Bi4CuRh3Ca2 (P-4m2)
functional: ML-r2SCAN
energy of cohesion: 3.76 eV/atom

Zn2La3 (P4/mmm)
functional: ML-r2SCAN
energy of cohesion: 3.18 eV/atom

Mn15Ni2Ta2 (R-3m)
functional: ML-r2SCAN
energy of cohesion: 3.82 eV/atom

MnTiGe2 (Pbam)
functional: ML-r2SCAN
energy of cohesion: 4.32 eV/atom